Throughout this document, values are a machine-learned model's estimates of what the named functional would produce, not calculations or measurements. Some random noise has been added.

The ML-predicted r2SCAN functional places the impurity-modified work of separation for the Cu(001)/Ta-ended aluminium diboride-type TaB2(0001) interface with 3.8 atoms of N per square nanometre (remark: not checked against measurements) at about 2.9 J/m².
Here the binding energy (cost of moving the two defects far apart, all species neutral) for Au substituting for Si and Ag substituting for Si in adjacent positions in the 3C-SiC lattice is given by ML-predicted HSE06 as 1.00 eV.
The ML-predicted r2SCAN functional places the relaxed work of adhesion for Mo(110) in contact with rhombohedral perovskite-type LaAlO3(10-10) across an interface containing a sheet density of 8.6e14 F atoms per cm² (remark: not checked against measurements) at 1.04 J/m².
Density functional theory with ML-predicted r2SCAN puts the segregation energy (negative when the best interface site is more stable than a site inside the semiconductor) for Ge on a host lattice site placed at the HfGe (FeB type)-on-Si(111) interface (remark: an idealized interface) at 0.0 eV.
In the case of As occupying one Si site located at the Si(001)/amorphous Ta0.7Ga0.3O2.2 boundary (remark: an idealized interface; a learned potential made the glass), the interfacial segregation energy from ML-predicted r2SCAN is -0.34 eV.
Question: For Sn(100) bonded to SnO2(101) (rutile structure) with B at a coverage of 1/2 ML in between (remark: this method failed a lab check: a work of adhesion's change between two substrates), what is the work of separation (relaxed separated slabs minus the joined interface, per unit area, with the impurity on its preferred side) in ML-predicted r2SCAN+rVV10? Answer: 0.4 J/m².
Going by ML-predicted HSE06, the interstitial-to-cluster binding energy for Si containing a single vanadium interstitial attached to a complex of one vacancy and one N on adjoining lattice sites (remark: all defects neutral) should be 3.3 eV.
According to ML-predicted HSE06, the binding energy for one S atom in an interstitial position and the La_In substitutional defect on neighbouring sites in InGaAs2 (remark: all defects neutral) equals 1.39 eV.
ML-predicted r2SCAN predicts the interfacial dopant segregation energy for an interface between Sn and Si(001) containing Mg occupying one Si site (remark: an idealized interface) to be -2.5 eV.
For monolayer WSe2 with a single Cu adatom sitting right next to Br occupying one Se site, the neutral-pair binding energy (positive when the pair is more stable than its separate neutral parts) at the ML-predicted HSE06 level of theory is 1.82 eV.
In the ML-predicted HSE06 description of the nearest-neighbour pair of Te occupying one Se site and substitutional Br on the Se site in monolayer MoSe2, the binding energy (cost of moving the two defects far apart, all species neutral) is 0.3 eV.
In the case of As occupying one W site next to the As_Se substitutional defect in monolayer WSe2, the binding energy (cost of moving the two defects far apart, all species neutral) from ML-predicted HSE06 is 0.70 eV.
We report the ML-predicted HSE06 pair binding energy (energy of the isolated neutral defects minus that of the neutral pair) for Al2O3 (C2/m) containing the N_i defect and an interstitial Cl atom as nearest neighbours as 1.69 eV.
Estimated binding energy (neutral pair relative to its separate neutral parts, positive if bound) for the Hf-on-Mo substitution directly beside an extra O atom between lattice sites in bulk 2H-MoS2 (ML-predicted HSE06): 0.3 eV.
Checked the ML-predicted r2SCAN solute segregation energy (energy with the dopant at its preferred interface site less that with it in the semiconductor) for the Al-on-Ge substitution at the interface between HfGe2 and Ge(001) (remark: an idealized interface) and got -0.8 eV.
The value we adopt for the ML-predicted r2SCAN segregation energy (energy change on moving the dopant from inside the semiconductor to its most stable interface site) of Si substituting for Ge at the interface that Ge(001) forms with ScAs (remark: an idealized interface) is about 0.1 eV.
